Estimates from a network trained on simulations for real and hypothetical materials (not calculations).

ML-r2SCAN run on GaTi/zirconia gate stack (remark: a learned potential made the glass; this method failed a lab check) finished: effective work function = 3.9 eV